Predictions of a model fitted to DFT for real and hypothetical materials.

[ML-r2SCAN+U] Cs₃VCoNiF₁₀ in P1 (remark: without LO-TO splitting): ω_max(Γ) = 549 cm⁻¹
[ML-r²SCAN] CuCoSb₄S₈ in F4̄3m (remark: without LO-TO splitting): ω_max(Γ) = 327 cm⁻¹
[ML-r2SCAN+rVV10] Ba₃AlV₂Bi₂P₂ in Imm2 (remark: without LO-TO splitting): ω_max(Γ) = 413 cm⁻¹
[ML-r2SCANh] lead magnesium tantalum oxide (Pb₃MgTa₂O₉) in P3̄m1 (remark: without LO-TO splitting): ω_max(Γ) = 857 cm⁻¹
[ML-r²SCAN] PbSn(PO₄)₂ in P2₁/m (remark: without LO-TO splitting): ω_max(Γ) = 1196 cm⁻¹
[ML-r²SCAN] Sr-Fe compound SrFe₂ in Fd3̄m (remark: without LO-TO splitting): ω_max(Γ) = 234 cm⁻¹
[ML-r²SCAN] Ba-Ni-In compound Ba₆NiIn₂ in P6̄2m (remark: without LO-TO splitting): ω_max(Γ) = 124 cm⁻¹
[ML-r2SCAN+rVV10] CaSbF7 in P-1 (remark: without LO-TO splitting): ω_max(Γ) = 680 cm⁻¹
[ML-r2SCAN+U] strontium nickel iridium oxide (Sr₃NiIrO₆) in R3̄c (remark: without LO-TO splitting): ω_max(Γ) = 649 cm⁻¹
[ML-r2SCAN+rVV10] K2FeAs2 in Cmcm (remark: without LO-TO splitting): ω_max(Γ) = 296 cm⁻¹
[ML-r²SCAN] lutetium palladium silicide (Lu₂PdSi₃) in C222₁ (remark: without LO-TO splitting): ω_max(Γ) = 443 cm⁻¹
[ML-r2SCAN+rVV10] CaSb₂F₈ in C2 (remark: without LO-TO splitting): ω_max(Γ) = 569 cm⁻¹